Learned estimates of DFT results for real and hypothetical materials

With ML-r2SCAN with hybrid band edges, we obtain for amorphous B1O1.09N0.27 on SiGe3 (remark: a learned potential made the glass; this method failed a lab check) a barrier height for electrons going from the semiconductor to the insulator of 4.2 eV. Calculations on the (011) surface of Hf6OCl2 in Pnnm with ML-r2SCAN yield a vacuum work function of 3.4 eV.